Machine-learning estimates, not calculations

crystal & system & method & result \\
\hline
Si & interstitial Zr atoms carrying total charge +2, diamond-cubic & surrogate HSE06 & long-range migration barrier 1.84 eV \\
fcc Pt & Ge_Pt-V_Pt pair & ML-estimated r2SCAN & migration barrier 0.89 eV \\
HfZrO4 & Cr_int carrying total charge +2, ordered ferroelectric & ML-r2SCAN & migration barrier 2.53 eV \\
bixbyite In2O3 & interstitial C carrying total charge 0 & surrogate HSE06 & diffusion barrier 2.25 eV \\